Surrogate-model predictions

* film of hexagonal AlB2(10-11) on hexagonal CdS(0001)B: ML-estimated r²SCAN+rVV10 (remark: this method failed a lab check: work of separation) work per unit area to separate the interface into two free surfaces 1.19 J m⁻²
* film of fcc Ag(111) on fcc Cu(110): ML-estimated r²SCAN+rVV10 work per unit area to separate the interface into two free surfaces 2.69 J m⁻²
* film of cubic YH2(110) on cubic SrTl(110): ML-estimated r²SCAN+rVV10 work per unit area to separate the interface into two free surfaces 1.2 J m⁻²
* film of hexagonal InGaO3(11-20) on cubic ZnGa2O4(100): ML-estimated r²SCAN+rVV10 work per unit area to separate the interface into two free surfaces 2.45 J m⁻²